Estimates for ideal, clean interfaces

hexagonal Cd(0001)/rhombohedral Sb2Te3(0001) / estimated r²SCAN+rVV10 (remark: this method failed a lab check: work of separation) / interfacial work of separation: 0.4 J m-2
orthorhombic Nb2B3(010)/bixbyite-type Pr2O3(110) / estimated r²SCAN+rVV10 (remark: this method failed a lab check: work of separation) / interfacial work of separation: 1.9 J m-2
interface between Co(0001) and Mo2C(111) / estimated r²SCAN+rVV10 (remark: this method has passed no lab check, and failed one on pairs that react) / interfacial work of separation: 3.6 J m-2
hexagonal Si3N4(0001)/trigonal ZrS2(0001) / estimated r²SCAN+rVV10 / interfacial work of separation: 0.4 J m-2
tetragonal TiAl3(112)/monoclinic LaTaO4(100) / estimated r²SCAN+rVV10 (remark: this method failed a lab check: work of separation) / interfacial work of separation: 1 J m-2
3C-Ag(100)/cubic AlAs(110) / estimated r²SCAN+rVV10 (remark: this method failed a lab check: work of separation) / interfacial work of separation: 1.2 J m-2
hexagonal MnAs(10-10)/orthorhombic BaPdS2(110) / estimated r²SCAN+rVV10 (remark: this method failed a lab check: work of separation) / interfacial work of separation: 0.6 J m-2
cubic SrMg(110)/TiO2(110) (P4_2/mnm) / estimated r²SCAN+rVV10 (remark: this method failed a lab check: work of separation) / interfacial work of separation: 2 J m-2
interface between Ce(001) and YAlO3(001) / estimated r²SCAN+rVV10 (remark: this method failed a lab check: a work of adhesion's change between two substrates) / interfacial work of separation: 1.9 J m-2
cubic CoSi(111)/cubic SrF2(111) / estimated r²SCAN+rVV10 (remark: this method failed a lab check: work of separation) / interfacial work of separation: 0.5 J m-2
I4/mmm TaNi2(110) on F-43m ZnS(100) / estimated r²SCAN+rVV10 (remark: this method failed a lab check: work of separation) / interfacial work of separation: 2.4 J m-2
tetragonal CoGa3(100)/tetragonal Sr3Ti2O7(001) / estimated r²SCAN+rVV10 (remark: this method failed a lab check: work of separation) / interfacial work of separation: 1 J m-2
R-3c Ti2O3(01-12) on Im-3m Na(110) / estimated r²SCAN+rVV10 / interfacial work of separation: 0.6 J m-2
interface between Na(110) and PdSi(111) / estimated r²SCAN+rVV10 (remark: this method has passed no lab check, and failed one on pairs that react) / interfacial work of separation: 1.4 J m-2
cubic NiAl(111)/tetragonal BaTe2(112) / estimated r²SCAN+rVV10 (remark: this method failed a lab check: work of separation) / interfacial work of separation: 1.4 J m-2
cubic Ti2C(100)/tetragonal TaRu(101) / estimated r²SCAN+rVV10 / interfacial work of separation: 4 J m-2
interface between Fe(110) and NaTaO3(001) / estimated r²SCAN+rVV10 (remark: this method failed a lab check: a work of adhesion's change between two substrates) / interfacial work of separation: 1.4 J m-2
inverse perovskite Ti3InN(100)/cubic AlAs(110) / estimated r²SCAN+rVV10 (remark: this method failed a lab check: work of separation) / interfacial work of separation: 2 J m-2
orthorhombic CaTi2O4(001)/cubic Mo3Ge(111) / estimated r²SCAN+rVV10 / interfacial work of separation: 2.2 J m-2
interface between Nb(110) and VB(111) / estimated r²SCAN+rVV10 (remark: this method has passed no lab check, and failed one on pairs that react) / interfacial work of separation: 4.7 J m-2
Pm-3n V3Sb(110) on Fm-3m Na2O(110) / estimated r²SCAN+rVV10 (remark: this method failed a lab check: work of separation) / interfacial work of separation: 2.5 J m-2
P-62m Pt2Ge(10-10) on I4/mcm Ta2B(211) / estimated r²SCAN+rVV10 / interfacial work of separation: 4.5 J m-2
hexagonal InN(11-20)/cubic InAs(110) / estimated r²SCAN+rVV10 / interfacial work of separation: 1.3 J m-2
hexagonal NbSi2(0001)/body-centered cubic Li(111) / estimated r²SCAN+rVV10 / interfacial work of separation: 2.2 J m-2
cubic Nb3Ge(100)/tetragonal Zr9S2(101) / estimated r²SCAN+rVV10 / interfacial work of separation: 3.8 J m-2
TaN(11-20) (P-62m)/tetragonal CrO2(100) / estimated r²SCAN+rVV10 / interfacial work of separation: 2.2 J m-2
cubic Laves phase MgCu2(111)/cubic YZn(111) / estimated r²SCAN+rVV10 / interfacial work of separation: 3.3 J m-2
Fm-3m ScS(100) on P4/mmm FeNi(101) / estimated r²SCAN+rVV10 / interfacial work of separation: 1.9 J m-2
Pm-3m Ni3Si(110) on P21/m NbSe3(001) / estimated r²SCAN+rVV10 / interfacial work of separation: 2.4 J m-2
rhombohedral CuAlO2(01-12)/γ-Li3PO4(101) / estimated r²SCAN+rVV10 / interfacial work of separation: 0.9 J m-2
cubic HfW2(111)/CsCl-type TbMg(100) / estimated r²SCAN+rVV10 / interfacial work of separation: 3.7 J m-2
β-Ta2N(11-2-1)/trigonal SrMg2Bi2(0001) / estimated r²SCAN+rVV10 (remark: this method failed a lab check: work of separation) / interfacial work of separation: 1.5 J m-2